Estimated by a model fitted to DFT

crystal & symmetry & case & theory & result \\
\hline
monoclinic HfO2 & P21/c & Mg on Hf's site next to Te on O's site & estimated HSE06 & neutral binding energy 3.95 eV \\
monoclinic ZrO2 & P21/c & Fe in place of one Zr atom beside substitutional As on the Zr sublattice & surrogate HSE06 & charge-conserving binding energy for As_Zr(-3) + Fe_Zr(-2) → As_Zr–Fe_Zr(-5) -0.68 eV \\